- Li(110)/LaGaO₃(010): ML-r2SCAN+rVV10 metal–substrate distance 0.88 Å